These calculated values have been blurred a little, so none is exact.

For the Schottky barrier to the conduction band for the CoSi2/Si (110) contact, with interfacial Er (remark: this method failed its lab check; 4f levels left out), the approximate r2SCAN with HSE06 band edges value is about 0.2 eV.
Next is the Al/3C-SiC (100) contact (remark: this method failed its lab check), where approximate r2SCAN with HSE06 band edges puts the Schottky barrier to the conduction band at 0.9 eV.
Property: Schottky barrier to the conduction band; system: the Cu (111)/MgO (001) interface; approximate r2SCAN+rVV10 with HSE06 band edges value: about 3.68 eV.
Here the Schottky barrier to the conduction band for the Sb (0001)/SnO (001) interface is given by approximate r2SCAN+rVV10 with HSE06 band edges as about -0.55 eV.
Entry for the tetragonal NbP (001)/monoclinic HfZrO4 (001) [ferroelectric hafnia (100)] contact (remark: this method failed a lab check: a barrier's change between two metals on one substrate): approximate r2SCAN+rVV10 with HSE06 band edges Schottky barrier to the conduction band = 1.78 eV.
Checked the approximate r2SCAN+rVV10 with HSE06 band edges Schottky barrier to the conduction band for the fcc Cu (110)/cubic ZrO2 (110) contact (remark: this method failed a lab check: a barrier's change between two metals on one substrate) and got 1.8 eV.
For reference, the approximate r2SCAN with HSE06 band edges Schottky barrier to the conduction band for the HfGe/4H-SiC (000-1) contact (remark: this method failed its lab check) is about 1.2 eV.
System: the W/α-Ga2O3 (0001) contact (remark: this method failed its lab check); functional: approximate r2SCAN with HSE06 band edges; Schottky barrier to the conduction band: 0.74 eV.
In the case of NbSe2/1L α-In2Se3 (tetrahedral In down) (remark: this method failed a lab check: a barrier's change between two contacts, against spectra), the Schottky barrier to the conduction band from approximate r2SCAN+rVV10 with HSE06 band edges is 1.33 eV.
System: TaC on H-terminated diamond(110) (remark: this method failed its lab check); functional: approximate r2SCAN with HSE06 band edges; Schottky barrier to the conduction band: about 4.9 eV.
The approximate r2SCAN+rVV10 with HSE06 band edges value of the Schottky barrier to the conduction band for the tetragonal Mo2N (001)/trigonal Ge2As2Te5 (0001) contact (remark: this method failed a lab check: a barrier's change between two metals on one substrate) is about -0.34 eV.
For I41md NbP(001) on R-3m MgCN2(01-12) (remark: this method failed a lab check: a barrier's change between two metals on one substrate), we find the approximate r2SCAN+rVV10 with HSE06 band edges Schottky barrier to the conduction band to be 0.89 eV.
Within the approximate r2SCAN with HSE06 band edges approximation, the Schottky barrier to the conduction band for MoNi4 on β-Ga2O3(100) (remark: this method failed its lab check) takes the value about 0.44 eV.
With exchange and correlation described by approximate r2SCAN with HSE06 band edges, the Schottky barrier to the conduction band for Ni2In3 on CdTe(001) (remark: this method failed its lab check) is 0.37 eV.
If you need the Schottky barrier to the conduction band for the SrSi/Si (100) contact, with interfacial Pt (remark: this method failed its lab check), approximate r2SCAN with HSE06 band edges gives about 0.46 eV.
